Estimates for ideal, clean interfaces

According to ML-predicted r²SCAN+rVV10, Fm-3m TbAs(100) on Fd-3m ZnRh2O4(100) (remark: this method failed a lab check: work of separation) has an interface separation energy of 3.01 J/m2.
According to ML-predicted r²SCAN+rVV10, I-4 Ni3P(110) on F-43m LuNiSb(110) (remark: this method failed a lab check: work of separation) has an interface separation energy of 2.4 J/m2.
According to ML-predicted r²SCAN+rVV10, orthorhombic Rh<sub>2</sub>S<sub>3</sub>(010) covered by cubic GeTe(110) has an interface separation energy of 1.05 J/m2.
According to ML-predicted r²SCAN+rVV10, hexagonal YSi<sub>2</sub>(10-11) covered by body-centered cubic W(111) has an interface separation energy of 3.92 J/m2.